# Values estimated by a neural network for materials that may not exist

ML-r²SCAN with hybrid band edges run on a-Si0.8Al0.2O1.9/GaSb stack (remark: a learned potential made the glass; this method failed a lab check) finished: electron barrier = 3.82 eV
ML-r²SCAN with HSE06's shift run on tantalum germanium oxide glass (Ge/(Ta+Ge) = 0.12) (remark: a learned potential made the glass; this method failed a lab check) finished: estimated Tauc gap = 4.73 eV
ML-HSE06 with spin-orbit coupling where it matters run on triclinic Na2SnAs2Se6 (space group P-1) finished: electron effective mass = 0.52 electron masses
ML-r²SCAN+rVV10 run on triclinic C16H21AlClP (space group P-1) finished: electron effective mass = 5.3 electron masses